ML-DFT-r2SCAN predicts that BaPt2Ga2 (Fddd, No. 70) has a predicted electronic band gap of 0.00 eV. ML-RPBE predicts that a (100)-oriented Bi2MoO6 surface (Pbca, No. 61) has a RPBE adsorption energy of H of -0.34 eV. ML-DFT-HSE06 predicts that a neutral Se vacancy defect (v_Se) in Mg3Cd6Ag4Se11 (C2, No. 5) (Se-rich) has a defect formation energy of 2.49 eV. ML-r2SCAN+rVV10 predicts that the (0001) surface of Tl5Zr4N8F2 (R-3m) has an electron work function of 4.24 eV. ML-r2SCAN+rVV10 with HSE06 band edges predicts that MgB9N(0001) contacted by FePt(101) (remark: this method failed a lab check) has a barrier height Φ_Bn of 1.29 eV. ML-r2SCAN+rVV10 predicts that amorphous B64C36 at 2.529 g/cm³ (remark: a learned potential made the glass) has an energy of formation from the elements of 0.34 eV/atom. ML-DFT-r2SCAN predicts that La3NaSnSe7 (P63) has an ion-clamped dielectric constant of 7.22. ML-DFT-r2SCAN predicts that orthorhombic Sm2TiO5 has an effective hole mass of 2.67 m_e.